# Neural-network predictions for real and hypothetical materials (not first-principles results)

YMg2GeN in Cmcm
functional: ML-r2SCAN meta-GGA
interband ε2 (0.5 eV): 7

tetragonal Ga16 Ni3 Y4 in P4/mmm
functional: ML-r2SCAN meta-GGA
interband ε2 (0.5 eV): 66